Output of a DFT surrogate for possibly hypothetical materials (not first-principles results)

Within ML-r2SCAN meta-GGA, Fe13Ag3 (space group No. 123) is found to have an E_form of 0.12 eV atom⁻¹. KTa0.25Sb0.75O3/LaAl0.25In0.75O3 on K0.5Na0.5NbO3(001) was studied in an ML model of a dielectric-dependent hybrid + spin-orbit coupling (remark: this method failed a lab check), where its valence-band offset (KTa0.25Sb0.75O3 minus LaAl0.25In0.75O3) equals -0.87 eV. Within ML-r2SCAN meta-GGA, PdYCu2P2 (space group No. 51) is found to have an E_form of -0.78 eV atom⁻¹. The (11-20) surface of Hf4SiC2S (space group P-6m2) was studied in ML-RPBE, where its Ead of H using RPBE equals -0.84 eV.